Estimates from a network trained on simulations for real and hypothetical materials (not calculations)

[ML-r2SCAN meta-GGA] a-Si-Al-Ge-O (cation ratio Si:Al:Ge = 44:29:27) (remark: a learned potential made the glass): DC dielectric constant = 5.26
[ML-r2SCAN with HSE06 band edges] YGa/Ga₂AsSb(001) metal-semiconductor junction (remark: this method failed a lab check): Schottky barrier Φn = -0.08 eV
[ML-r2SCAN meta-GGA] YCr6Zn6 (Amm2), Cr and Zn on each other's sites, charge: 0: energy cost of swapping two nearby atoms = 0.64 eV
[ML-r2SCAN meta-GGA] W (wolfram), isolated Ag impurity: solution energy E_sol (elemental solute reference) = 2.68 eV